Machine-learning estimates, not calculations

ML-r2SCAN+rVV10 gives CaTe(100) (Fm-3m) covered by RuSi(110) (P213) a work per unit area to separate the interface into two free surfaces of 0.9 J/m².
ML-r2SCAN+rVV10 gives CuInSe2(110) (I-42d) covered by In(110) (I4/mmm) (remark: this method failed a lab check: work of separation) a work per unit area to separate the interface into two free surfaces of 0.6 J/m².